Machine-learning estimates, not calculations

TaN(100) (Fm-3m) deposited on TaSe3(10-1) (P2_1/m) by ML-r2SCAN+rVV10 → work of separation 1 J/m²
VFeSb(110) (F-43m) deposited on K2MgH4(001) (I4/mmm) by ML-r2SCAN+rVV10 → work of separation 0.8 J/m²
CuAlO2(01-12) (R-3m) deposited on CaF2(110) (Fm-3m) by ML-r2SCAN+rVV10 → work of separation 0.8 J/m²
Pnma LaYO3(110) on Fm-3m K2Te(111) by ML-r2SCAN+rVV10 → work of separation 0.7 J/m²
Ag(110) (Fm-3m) deposited on PtCoO2(0001) (R-3m) by ML-r2SCAN+rVV10 → work of separation 3.4 J/m²
Li(110) on Al-terminated V2AlC(0001) by ML-r2SCAN+rVV10 (remark: this method has passed no lab check, and failed one on pairs that react) → work of separation 1.8 J/m²
Er(10-11) (P6_3/mmc) deposited on RbHoSe2(10-11) (R-3m) by ML-r2SCAN+rVV10 (remark: this method failed a lab check: work of separation) → work of separation 1.3 J/m²
CoSn2(101) (I4/mcm) deposited on CoPt(100) (P4/mmm) by ML-r2SCAN+rVV10 → work of separation 3 J/m²
SrTl(110) (Pm-3m) deposited on CrBr3(0001) (R-3) by ML-r2SCAN+rVV10 (remark: this method failed a lab check: work of separation) → work of separation 0.5 J/m²
TaB2(0001) (P6/mmm) deposited on CsICl2(10-11) (R-3m) by ML-r2SCAN+rVV10 (remark: this method failed a lab check: work of separation) → work of separation 2.2 J/m²
MgPd(110) (Pm-3m) deposited on TiGe2(010) (Fddd) by ML-r2SCAN+rVV10 → work of separation 2 J/m²
Hf(0001) on LaB6(111) by ML-r2SCAN+rVV10 (remark: this method has passed no lab check, and failed one on pairs that react) → work of separation 3.1 J/m²
MoN(10-10) (P6_3mc) deposited on AlGaAs2(001) (P-4m2) [zincblende (100)] by ML-r2SCAN+rVV10 (remark: this method failed a lab check: work of separation) → work of separation 1.4 J/m²
BaS(100) (Fm-3m) deposited on NaF(100) (Fm-3m) by ML-r2SCAN+rVV10 → work of separation 0.4 J/m²
Zr3GeO8(001) (I-42m) deposited on InF3(10-14) (R-3c) by ML-r2SCAN+rVV10 → work of separation 1.8 J/m²
ZnS(110) (F-43m) deposited on GeTe(110) (Fm-3m) by ML-r2SCAN+rVV10 → work of separation 0.3 J/m²
Rb2Se3(010) (Cmc2_1) deposited on Si(100) (Fd-3m) by ML-r2SCAN+rVV10 → work of separation 0.8 J/m²
Ni3Sn4(001) (C2/m) deposited on SmRh(110) (Pm-3m) by ML-r2SCAN+rVV10 → work of separation 2.4 J/m²
MnIr(101) (P4/mmm) deposited on HfIr3(100) (Pm-3m) by ML-r2SCAN+rVV10 → work of separation 5.3 J/m²
HgIn(01-12) (R-3m) deposited on Ag(111) (Fm-3m) by ML-r2SCAN+rVV10 → work of separation 1.6 J/m²
Ni(111) (Fm-3m) deposited on KSmS2(10-14) (R-3m) by ML-r2SCAN+rVV10 (remark: this method failed a lab check: work of separation) → work of separation 1.5 J/m²
Fm-3m La(111) on Cmcm TaB(001) by ML-r2SCAN+rVV10 → work of separation 3.3 J/m²
Ce(001) on Ni2B(101) by ML-r2SCAN+rVV10 (remark: this method has passed no lab check, and failed one on pairs that react) → work of separation 3.9 J/m²
MnPt(101) (P4/mmm) deposited on Nb3Si2(111) (P4/mbm) by ML-r2SCAN+rVV10 → work of separation 3.6 J/m²